Learned estimates of DFT results for known or invented materials

At the ML-hybrid DFT (HSE06) level, Mg on Mn's site in MnSbS3 (R-3) (remark: further charges may be stable) shows a transition level ε(+1/0) measured from the VBM of 0.02 eV.
According to ML-HSE06 + SOC, an InxGa1−xAs (x = 0.5625)/AlAs1−xSbx (x = 0.625) heterostructure on InAs(001) (remark: this method failed a lab check) has a valence band offset Ev(In0.5625Ga0.4375As) − Ev(AlAs0.375Sb0.625) of 0.09 eV.
According to ML-r²SCAN, quasi-harmonic to first order, Na3Eu3Se2S4 (R-3m) has a r2SCAN-calculated average linear thermal expansivity at T = 300 K of 17.6 ppm/°C.
At the ML-r²SCAN+rVV10 level, C54-structured TiSi2 (001) with a Sr (001) overlayer (remark: this method failed a lab check) shows a W_sep of 1.47 J m⁻².
According to ML-r²SCAN+rVV10, the HfZrTe4O12 (103) surface (P-1) has an E_vac − E_VBM of 6.29 eV.
At the ML-DFT (r2SCAN) level, Mg3Cd3Tc2Se12 (R3) shows a shear elastic modulus of 14.7 GPa.
At the ML-DFT (r2SCAN) level, CaAl3GaSe4S2 (Cc) (remark: without LO-TO splitting) shows a highest Γ-point phonon frequency of 474 1/cm.
At the ML-DFT (r2SCAN) level, SrGa3Cu3O10 (P1) shows a clamped-ion permittivity ε∞ computed with the r2SCAN functional of 5.98.
According to ML-r²SCAN+rVV10 with HSE06 band edges, a TiO2 (100) (P42/mnm)/orthorhombic Ca3VN3 (100) heterostructure has a valence band offset Ev(TiO2) − Ev(Ca3VN3) of -2.65 eV.
According to ML-HSE06 + SOC, an Al0.5Ga0.5As0.8125Sb0.1875/In0.5625Al0.4375As0.4375Sb0.5625 heterostructure on InP(001) (remark: this method failed a lab check) has a conduction band offset Ec(In0.5625Al0.4375As0.4375Sb0.5625) − Ec(Al0.5Ga0.5As0.8125Sb0.1875) of -0.01 eV.
According to ML-hybrid DFT (HSE06), Sr4MnNiBiSb2 (P1) has an estimated Eg of 0.41 eV.
According to ML-r²SCAN+rVV10, amorphous Lu0.82Ta0.18O1.68 (remark: a learned potential made the glass) has a Young's modulus of 120 GPa.